Estimates, from a fitted model

For each compound: ML-estimated fundamental gap [eV]; ML-estimated enthalpy of formation from the elements [eV/atom]; ML-estimated high-frequency dielectric constant
Cd3AgPSe6 is 1.7, -0.45, 6.9
Ga0.96Eu0.04H3O3 is 5.5, -1.50, 2.75
Ag3In0.12Sb0.88S3 is 1.9, -0.22, 8.0
Al0.5Ga3.5GeTe7 is 1.0, -0.45, 9.6
EuAg2GeSe4 is 1.8, -0.79, 7.8
As0.1P0.9 is 0.39, -0.04, 10.5
Co0.888Mg0.112O (No. 186) is 2.8, -1.48, 4.80
CdAg2S2 is 1.5, -0.36, 7.6
GdPrO3 is 5.2, -3.76, 4.42
Ho1.8Ti0.2Te3 is 0.56, -1.47, 10.8
Ca2CrOsO6 is 1.1, -2.45, 6.4
KCr2As2F17 is 3.8, -2.55, 1.95
K6AuO3SIN2 is 2.5, -1.21, 3.14
Ba0.6Eu1.4Zn2Bi2S is 0.33, -0.94, 12.8
La5As2S9Cl2.76F0.24 is 2.8, -1.90, 5.7
Li0.83Ag0.17GaSe2 is 2.6, -0.95, 5.5
RhS2.25O0.75 is 1.3, -0.61, 10.8
ZnIn2O2.58Te1.42 is 1.4, -1.31, 6.4
Zn0.23Mg0.77WO4 is 4.1, -2.50, 4.16
Bi0.89Sb0.11ISe is 1.3, -0.35, 10.7
Rb3N13 is 5.1, 0.10, 2.49
NaGd(Te2O5)2 is 3.8, -1.72, 4.15
Li2HgO2 is 3.3, -1.48, 3.83
MgCr2CdWSe8 is 0.77, -0.71, 9.4